Output of a DFT surrogate for materials that may not exist (not simulated directly).

## NbTe2 (10-1)/bixbyite-type Tm2S3 (110)
ML-r2SCAN+rVV10 with HSE06 band edges results
remark: this method failed a lab check; 4f levels left out
φ_Bn: 1.6 eV

## Fm-3m Pt(100) on Ima2 Sr2In2O5(100)
ML-r2SCAN+rVV10 with HSE06 band edges results
remark: this method failed a lab check
φ_Bn: 1.5 eV

## Pd13Te3 (100)/tetragonal PbTiO3 (100)
ML-r2SCAN+rVV10 with HSE06 band edges results
remark: this method failed a lab check
φ_Bn: 1.0 eV

## IrGe4 (10-11)/Sc4C3 (110), fit 2
ML-r2SCAN+rVV10 with HSE06 band edges results
remark: this method failed a lab check
φ_Bn: 0.8 eV

## P-3m1 Sb2Te(0001) on P3121 GaAsO4(0001), fit 3
ML-r2SCAN+rVV10 with HSE06 band edges results
remark: this method failed a lab check
φ_Bn: 1.2 eV

## Cmcm HfSi2(010) on Fm-3m CaF2(110)
ML-r2SCAN+rVV10 with HSE06 band edges results
remark: this method failed a lab check
φ_Bn: 2.1 eV

## P4/mmm MnIr(110) on Cmc21 Al4CO4(010)
ML-r2SCAN+rVV10 with HSE06 band edges results
remark: this method failed a lab check
φ_Bn: 2.1 eV

## TiSi2 (001) [Fddd]/LiO (0001)
ML-r2SCAN+rVV10 with HSE06 band edges results
remark: this method failed a lab check
φ_Bn: 2.9 eV

## RuO2 (100)/hexagonal CdS (10-10)
ML-r2SCAN+rVV10 with HSE06 band edges results
remark: this method failed a lab check
φ_Bn: 0.8 eV

## YGe3 (010)/SnO2 (110), fit 3
ML-r2SCAN+rVV10 with HSE06 band edges results
remark: this method failed a lab check
φ_Bn: -0.6 eV

## PdTe (10-10)/TiO2 (100) [P42/mnm]
ML-r2SCAN+rVV10 with HSE06 band edges results
remark: this method failed a lab check
φ_Bn: 0.6 eV

## WTe2 (001)/K2PdCl4 (111)
ML-r2SCAN+rVV10 with HSE06 band edges results
remark: this method failed a lab check
φ_Bn: 0.8 eV

## TaB2 (0001)/Bi2Se3O10 (11-1)
ML-r2SCAN+rVV10 with HSE06 band edges results
remark: this method failed a lab check
φ_Bn: 1.6 eV

## ScPt3 (111)/Si2CN4 (100)
ML-r2SCAN+rVV10 with HSE06 band edges results
remark: this method failed a lab check
φ_Bn: 3.5 eV

## Zr5Te6 (10-10)/SiO2 (100) [P41212]
ML-r2SCAN+rVV10 with HSE06 band edges results
remark: this method failed a lab check
φ_Bn: 2.9 eV

## NiSb2 (110)/K2S (111)
ML-r2SCAN+rVV10 with HSE06 band edges results
remark: this method failed a lab check
φ_Bn: 2.4 eV